amorphous Zr91Pb9 oxide was studied in ML-r²SCAN with HSE06's shift (remark: a learned potential made the glass; this method failed a lab check), where its estimated Tauc gap equals 4.56 eV.

Al₀.₉₂La₀.₀₈O₀.₃₉₆N₀.₇₃₆ glass was studied in ML-r²SCAN with HSE06's shift (remark: a learned potential made the glass; this method failed a lab check), where its estimated Tauc gap equals 4.21 eV.

Within ML-r²SCAN with HSE06's shift, amorphous Hf88Ni12 oxide (remark: a learned potential made the glass; this method failed a lab check) is found to have an estimated Tauc gap of 4.89 eV.

46SiO₂–46SnO₂–8WO₃ glass (mol%) was studied in ML-r²SCAN with HSE06's shift (remark: a learned potential made the glass; this method failed a lab check), where its estimated Tauc gap equals 3.85 eV.